monolayer SnSe on Hf(0001) by ML-r2SCAN+rVV10 → energy per unit area to separate the interface into unrelaxed slabs 4.06 J m⁻²